ML-r²SCAN+rVV10 with HSE06 band edges predicts that Sr2PdO3(001)/CdP2(100) has a valence-band edge of the film above that of the substrate of -0.71 eV. ML-r²SCAN+rVV10 with HSE06 band edges gives CaCl2(010)/BaSnO3(100) a valence-band edge of the film above that of the substrate of 0.14 eV. ML-r²SCAN gives Ca2NiAuN (P4/mmm) a ρ(300 K) of 14.9 micro-ohm cm. ML-r²SCAN, quasi-harmonic to first order predicts that La2Ga2Mo3 (C2/m) has a direction-averaged linear expansion coefficient α_L(300 K) computed with the r2SCAN functional of 9.4 10⁻⁶/K. ML-HSE06 predicts that CaAg2SiSeS3 (P1) has an optical dielectric constant of 5.73. ML-r²SCAN+rVV10 predicts that Mn3Si2Sn4Te18Ir6 (P-31c) has an electron effective mass m* of 0.55 m_0. ML-r²SCAN with HSE06 band edges predicts that MgRh on a H-terminated diamond(110) substrate (remark: this method failed a lab check) has an n-SBH of 4.78 eV. ML-r²SCAN predicts that Sc5TiRu6 (Cmmm) has a formation enthalpy of -0.61 eV per atom. ML-G0W0 with spin-orbit coupling predicts that SnIn2O4 (Pnma) has a predicted electronic band gap of 2.35 eV. an ML model of a learned potential gives amorphous Mn48Si42Y10 oxide a mass density (ρ) of 3.24 g/cm³. ML-r²SCAN+rVV10 with HSE06 band edges predicts that oxygen at the antimony position (OSb) in indium monoantimonide (F-43m) (at the chemical potential limit most favorable to the defect) (remark: further charges may be stable) has a formation energy (E_F = E_g/2) of 2.15 eV. ML-r²SCAN predicts that Sn2La2Te5 (Cmcm) has an ε_∞ (r2SCAN) of 14.8. ML-r²SCAN predicts that the (010) surface plane of BiSc2MoO8 (Cmmm) has a surface formation energy of 0.50 J/m2. ML-r²SCAN+rVV10 predicts that non-crystalline tantalum boron bismuth titanium oxide (Ta0.66B0.19Bi0.11Ti0.04O2.18) (remark: a learned potential made the glass) has an energy of formation of -2.81 eV per atom. ML-r²SCAN+rVV10 predicts that a dilute Ir solute in elemental antimony (R-3m) has a solution energy relative to the elemental solute of 0.82 eV. an ML model of a dielectric-dependent hybrid + spin-orbit coupling gives β-In0.25Ga1.75O3/β-Al0.75Sc0.25GaO3 on β-Al0.75In0.25GaO3(−201) (remark: this method failed a lab check) a valence-band edge of the first layer above that of the second layer of 0.24 eV. ML-r²SCAN gives RbLaPdO3 (C2/m) a predicted electronic band gap of 0.69 eV. ML-r²SCAN+rVV10 with HSE06 band edges predicts that Er on Cu's site in Cu2HgSiTe2Se2 (C2) (remark: further charges may be stable; 4f levels left out) has a (1+/0) CTL above the VBM of 0.81 eV. ML-r²SCAN predicts that MgNi2Sn2 (P-3m1) has a predicted electronic band gap of 0.00 eV. ML-r²SCAN+rVV10 predicts that non-crystalline Si-Ta-O (cation ratio Si:Ta = 88:12) (remark: a learned potential made the glass) has an energy of formation of -2.98 eV per atom. ML-r²SCAN gives Cs2GeS3 (C2/m) a compression modulus of 14.7 GPa. ML-r²SCAN predicts that the (010) surface plane of Zr2AlGe4 (Cmcm) has a surface formation energy of 1.28 J/m2. ML-r²SCAN predicts that LaScNi2 (Amm2) has a shear modulus of elasticity of 20.1 GPa. ML-r²SCAN+rVV10 predicts that Cu3Sb2F (Pnma) has a bare plasma frequency ω_pl of 3.38 eV.